Estimated by a model fitted to DFT

compound	method	remark	result
tetragonal BaO2(110) covered by rhombohedral Al2O3(01-12)	estimated r2SCAN+rVV10	-	work per unit area to separate the interface into two free surfaces 1.12 J/m²
I4/mcm Ta2B(001) on P-4m2 AlGaAs2(100) [zincblende (110)]	estimated r2SCAN+rVV10	this method failed a lab check: work of separation	work per unit area to separate the interface into two free surfaces 2.85 J/m²
Ir(111) on YVO4(100) (zircon structure)	estimated r2SCAN+rVV10	this method failed a lab check: a work of adhesion's change between two substrates	reversible work per unit area to separate the interface into two free surfaces 0.99 J/m²
aluminium diboride-type YB2(10−11)/CuAu(101) interface	estimated r2SCAN+rVV10	this method has passed no lab check, and failed one on pairs that react	reversible work per unit area to separate the interface into two free surfaces 2.8 J/m²
thortveitite-type Sc2Si2O7(110)/Ti(0001) interface	estimated r2SCAN+rVV10	this method failed a lab check: a work of adhesion's change between two substrates	reversible work per unit area to separate the interface into two free surfaces 1.86 J/m²
cubic Rb2S(111) covered by tetragonal NbPd3(001)	estimated r2SCAN+rVV10	this method failed a lab check: work of separation	work per unit area to separate the interface into two free surfaces 0.61 J/m²
cubic BeS(110) covered by cubic Y2Ti2O7(110)	estimated r2SCAN+rVV10	-	work per unit area to separate the interface into two free surfaces 0.96 J/m²
C-terminated antiperovskite-type Ti3AlC(111)/Os(0001) interface	estimated r2SCAN+rVV10	this method has passed no lab check, and failed one on pairs that react	reversible work per unit area to separate the interface into two free surfaces 5.76 J/m²
orthorhombic ZnGeN2(100) covered by tetragonal Ca2ZnN2(110)	estimated r2SCAN+rVV10	-	work per unit area to separate the interface into two free surfaces 1.6 J/m²
tetragonal Nb3Si2(110) covered by cubic MgCu2(110)	estimated r2SCAN+rVV10	-	work per unit area to separate the interface into two free surfaces 3.74 J/m²
cubic CsAu(110) covered by monoclinic TaSb2(001)	estimated r2SCAN+rVV10	this method failed a lab check: work of separation	work per unit area to separate the interface into two free surfaces 1.16 J/m²
Cmce Bi2TeO6(010) on R-3m NaErS2(10-14)	estimated r2SCAN+rVV10	-	work per unit area to separate the interface into two free surfaces 1.24 J/m²
F-43m CdSe(111)A on P-3c1 Mg4Nb2O9(0001)	estimated r2SCAN+rVV10	-	work per unit area to separate the interface into two free surfaces 0.65 J/m²
tetragonal KAgO(110) covered by orthorhombic K2S3(100)	estimated r2SCAN+rVV10	-	work per unit area to separate the interface into two free surfaces 0.26 J/m²
hexagonal YCu5(10-10) covered by orthorhombic FeAl6(001)	estimated r2SCAN+rVV10	-	work per unit area to separate the interface into two free surfaces 2.9 J/m²
cubic ScRh3(110) covered by orthorhombic NiGe(101)	estimated r2SCAN+rVV10	-	work per unit area to separate the interface into two free surfaces 3.88 J/m²
cubic BeTe(111)A covered by rhombohedral KTbS2(0001)	estimated r2SCAN+rVV10	-	work per unit area to separate the interface into two free surfaces 0.32 J/m²
cubic Si(111) covered by cubic SnTe(111)	estimated r2SCAN+rVV10	-	work per unit area to separate the interface into two free surfaces 1.21 J/m²
orthorhombic Sr2PdO3(001) covered by tetragonal TiSb2(101)	estimated r2SCAN+rVV10	this method failed a lab check: work of separation	work per unit area to separate the interface into two free surfaces 0.83 J/m²
hexagonal Ru(0001) covered by cubic Nb3Ge(111)	estimated r2SCAN+rVV10	-	work per unit area to separate the interface into two free surfaces 4.48 J/m²
Sr(111) on GeO2(0001) (quartz structure)	estimated r2SCAN+rVV10	this method failed a lab check: a work of adhesion's change between two substrates	reversible work per unit area to separate the interface into two free surfaces 1.4 J/m²
Pm-3m LaPd3(110) on P42/mnm IrO2(110)	estimated r2SCAN+rVV10	-	work per unit area to separate the interface into two free surfaces 2.88 J/m²
tetragonal La2BiO2(101) covered by orthorhombic YSi(010)	estimated r2SCAN+rVV10	-	work per unit area to separate the interface into two free surfaces 1.66 J/m²
orthorhombic Pt3Ge2(001) covered by cubic Pt(111)	estimated r2SCAN+rVV10	-	work per unit area to separate the interface into two free surfaces 2.83 J/m²